Approximate values from a learned model for materials that may not exist (not calculations)

Crystal	Space group	Functional	Remark	Predicted band gap [eV]
Cs3Si4Ag2P3Au	C2/m, No. 12	ML-HSE	-	0.88
Rb3Mn4P12O36	P-1, No. 2	ML-HSE	-	1.25
Fr2Te3I4Br2Cl4	I4/mmm	ML-HSE	-	1.03
Rb4Nb2O7	C2/m	ML-HSE	-	5.37
SbGd3O6	R32, No. 155	ML-HSE	-	3.12
SrMg30ZnO32	P4/mmm, No. 123	ML-HSE	-	5.81
Hf2TiGe3O12	P-42_1c, No. 114	ML-HSE	-	4.73
AsSb3S6	R3m	ML-HSE	-	0.85
K4LiPu3O12	Im-3m, No. 229	ML-HSE	-	2.21
Hf2Co2Si	C2/c, No. 15	ML-HSE	-	0.00
Ag2GaBTe4	I-4, No. 82	ML-DD-r2SCANH with spin-orbit coupling	-	1.50
La9Be2In4SbS20	Cmc2_1, No. 36	ML-HSE	-	1.73
Ba12HfTi3Rh8O36	P2_1, No. 4	ML-HSE	-	1.01
Ba3Sb2MgO9	Pm, No. 6	ML-HSE	-	4.00
Sm2(CN2)3	R-3c, No. 167	ML-HSE	4f levels left out	5.09
Nb4NGa5	C2/m	ML-HSE	-	0.00
Ca6AlSi2P7	Cm, No. 8	ML-HSE	-	1.31
BaNp2PdSe3S	Pmma, No. 51	ML-evGW0	-	0.69
HgBeTe2	I-42d	ML-DD-r2SCANH with spin-orbit coupling	-	1.79
Ca4BeZn10SO4F28	R3c	ML-HSE	-	5.54
Be3SiGe2TeS11	P21	ML-HSE	-	2.63
Ca10Zn2Co3Te5O30	P1, No. 1	ML-HSE	-	3.17
Ag2Ga2TeS3	C2, No. 5	an ML model of an optimally tuned hybrid with spin-orbit coupling	-	2.17
Ba2YCr3Se7	Pmmm, No. 47	ML-HSE	-	0.00